These calculated values have been blurred a little, so none is exact

approximate HSE06 gives C substituting for Si next to an O_i interstitial in 4H-SiC (remark: C_Si–O_i can rearrange into a lower defect; at or just beyond a band edge in HSE06) a transition level above valence band (0/-2) of 2.85 eV.
approximate HSE06 gives a complex of a La atom occupying a Hf site and a N_O substitution in polar orthorhombic HfO2 a binding energy (positive if they attract) (La_Hf(-1) + N_O(-1) → La_Hf–N_O(-2)) of -1.05 eV.
approximate HSE06 gives a nearest-neighbor pair of an extra, interstitial oxygen atom and fluorine replacing an oxygen atom in bixbyite Y2O3 (remark: the host may rearrange around F_O–O_i(+1)) a binding energy of the complex formed via F_O(+1) + O_i(0) → F_O–O_i(+1) of 0.12 eV.
approximate HSE06 gives a complex of a Sc_Zr substitution and substitutional Ta on the Zr sublattice in monoclinic ZrO2 (remark: the host may rearrange around Sc_Zr(+1)) a fixed-charge binding energy for Sc_Zr(+1) + Ta_Zr(+1) → Sc_Zr–Ta_Zr(+2) of 0.03 eV.
approximate HSE06 predicts that the first-neighbour pair formed by a single O vacancy and an empty Al lattice site in θ-Al2O3 has an energy of the +2/+1 transition above the valence band top of -0.25 eV.
approximate HSE06 predicts that the Ge_Al substitutional defect as a nearest neighbour of a single Al vacancy in wurtzite AlN in P63mc has a thermodynamic charge transition level (-1/-2) from the valence band of 2.47 eV.
approximate HSE06 gives the Al_Si-F_i complex in α-quartz SiO2 (remark: Al_Si–F_i(0) can rearrange into a lower defect; Al_Si–F_i can rearrange into a lower defect) a CBM-referenced depth of ε(0/-1) of 5.89 eV.
approximate HSE06 gives a complex of Be substituting for Ga and a Fe_Ga substitution in β-Ga2O3 in C2/m a binding energy (attraction positive) for Be_Ga(-1) + Fe_Ga(-1) → Be_Ga–Fe_Ga(-2) of -0.6 eV.
approximate HSE06 predicts that a single C atom replacing N immediately neighbouring a single Al atom replacing Ga in wurtzite GaN has a (+3/0) level measured from the valence band maximum of -0.1 eV.
approximate HSE06 gives a single Si atom replacing B next to the B monovacancy in h-BN (remark: Si_B–v_B(-3) may not be converged) a ε(-2/-3) referenced to the valence band edge of 5.66 eV.
approximate r2SCAN predicts that In_C + V_C complex in the +1 charge state in C in Fd-3m (diamond-cubic) (remark: At the highest saddle the closed shell isn't the lowest electronic state) has a migration barrier (in all three dimensions) of 11.03 eV.
approximate HSE06 predicts that the Na interstitial in the +1 charge state in SrTiO3 in I4/mcm (tetragonal) has a hopping barrier for long-range diffusion (in all three dimensions) of 0.92 eV.
approximate HSE06 gives the Zn vacancy beside substitutional Cu on the Zn sublattice in wurtzite ZnO a 0/-1 thermodynamic level (from VBM) of 0.73 eV.
approximate HSE06 gives Te on As's site next to Zn on Ga's site in In0.5Ga0.5As, with In and Ga in alternate (001) planes (the real alloy is mostly random) a binding energy (positive if they attract) (Te_As(+1) + Zn_Ga(-1) → Te_As–Zn_Ga(0)) of 0.17 eV.
approximate HSE06 predicts that C on N's site next to C on N's site in sinoite (Si2N2O) has a -1/-2 level, VBM-referenced of 3.9 eV.
approximate HSE06 predicts that As on the Si sublattice and the Sb-on-Si substitution side by side in c-Si has a complex binding energy, As_Si(+1) + Sb_Si(+1) + e⁻ → As_Si–Sb_Si(+1) of -0.34 eV.
approximate HSE06 predicts that Sn replacing an In atom paired with Zn at an In site in bixbyite In2O3 has a binding energy (attraction positive) for Sn_In(+1) + Zn_In(0) → Sn_In–Zn_In(+1) of -0.19 eV.
approximate r2SCAN predicts that the +3 state of interstitial Ta atoms in rutile GeO2 has a migration barrier (along [0 0 1]) of 2.79 eV.
approximate HSE06 gives one N atom in place of a host O atom paired with Si occupying one Sc site at nearest-neighbour distance in cubic Sc2O3 a fixed-charge binding energy for N_O(-1) + Si_Sc(+1) → N_O–Si_Sc(0) of 0.43 eV.
approximate r2SCAN gives Si_int(+2) in WSe2 (bulk 2H) a migration barrier (within the (0 0 1) plane) of 1.2 eV.
approximate HSE06 predicts that a complex of a Cl atom occupying a Te site and a V_Te vacancy in zinc-blende ZnTe (remark: the host may rearrange around Cl_Te–v_Te(+1); v_Te can rearrange into a lower defect) has a stabilization energy of the pair in Cl_Te(+1) + v_Te(0) → Cl_Te–v_Te(+1) of 0.59 eV.
approximate HSE06 predicts that the Mg_Zn-Sn_Ga pair in crystalline InGaZnO4, with Ga and Zn ordered in rows has a binding energy for Mg_Zn(0) + Sn_Ga(+1) → Mg_Zn–Sn_Ga(+1) of -0.02 eV.
approximate HSE06 predicts that the Al_In-V_In pair in the -3 charge state in zinc-blende InP has an activation energy for migration (in all three dimensions) of 2.52 eV.